Surrogate-model predictions

When C on B's site next to Ga on B's site in BN (F-43m) is calculated with estimated HSE06, the binding energy (positive if they attract) (C_B(-1) + Ga_B(0) → C_B–Ga_B(-1)) is 0.69 eV.

We ran ML-HSE06 on a C_Al-Hf_Al pair in wurtzite AlN (P63mc) (remark: shallow levels aren't counted) and found that its transition level above valence band (0/-2) is 4.55 eV.

We ran ML-predicted HSE06 on a Cl_i-N_i pair in α-SnO (P4/nmm) and found that its binding energy (positive if they attract) (between neutral defects) is 1.64 eV.

We ran surrogate HSE06 on a N_O-Mn_i pair in B1 MgO and found that its binding energy (positive if they attract) (Fermi level at the conduction band's bottom) is 0.06 eV.